README: all listed values are machine-learned estimates of what the stated method would give and should not be cited as calculations or measurements. Some random noise has been added.

What does ML-estimated r²SCAN give for the best-site segregation energy (interface minus semiconductor interior) of selenium substituting for Ge at an interface site in the AuCu/Ge(001) stack (remark: an idealized interface)? about -2.0 eV.
In the ML-estimated r²SCAN description of a substitutional gallium atom at an interface site in the a-Zr0.6Tm0.4O1.54N0.17/Si(001) stack (remark: an idealized interface; a learned potential made the glass), the segregation energy (best interface site versus semiconductor bulk, negative values favour pile-up) is -0.9 eV.
As for an interstitial niobium atom at an interface site in the Mo3Si/Si(110) stack (remark: an idealized interface), the dopant segregation energy with ML-estimated r²SCAN comes out at -2.67 eV.
Within the ML-estimated r²SCAN approximation, the dopant segregation energy (positive if the dopant prefers the semiconductor interior to every interface site) for TaGe2 (CrSi2 type) on Si(001) with the beryllium-on-Si substitution at the interface (remark: an idealized interface) takes the value about -1.7 eV.
With ML-estimated r²SCAN, the dopant segregation energy (best interface site relative to the semiconductor interior, negative if the interface is preferred) for an extra titanium atom between lattice sites at an interface site in the a-HfO2/Si(001) stack (remark: an idealized interface; a learned potential made the glass) is -0.8 eV.
ML-estimated r²SCAN | an extra ruthenium atom between lattice sites placed at the ZrRh3-on-Si(001) interface (remark: an idealized interface) | dopant segregation energy (positive if the dopant prefers the semiconductor interior to every interface site) | about -2.5 eV
At the ML-estimated r²SCAN level, the segregation energy (final minus initial energy as the dopant leaves the semiconductor interior for the best interface site) for the fluorine interstitial at the plane of contact between EuSi2 and SiGe(001) (remark: an idealized interface) is -2.8 eV.
